These calculated values have been blurred a little, so none is exact.

Result for Ba$_{2}$TiO$_{4}$(10-1) (P2$_{1}$/c) covered by ZnTe(110) (F-43m), approximate r2SCAN+rVV10 with HSE06 band edges level, valence-band edge of ZnTe above that of Ba$_{2}$TiO$_{4}$: about 2.46 eV.
The entry for Sr$_{3}$GeO(010) (Pnma) covered by LaBO$_{3}$(101) (Pnma) records the approximate r2SCAN+rVV10 with HSE06 band edges valence-band edge of LaBO$_{3}$ above that of Sr$_{3}$GeO as about -5.02 eV.
Estimated valence-band edge of SiC above that of GdVO$_{4}$ for 6H SiC(0001)B on I41/amd GdVO4(110) (remark: 4f levels left out) (approximate r2SCAN+rVV10 with HSE06 band edges): 2.53 eV.
[approximate r2SCAN+rVV10 with HSE06 band edges] The valence-band edge of GeO$_{2}$ above that of Ca$_{2}$SnO$_{4}$ for P42/mnm GeO2(101) on Pbam Ca2SnO4(111) is -0.48 eV.
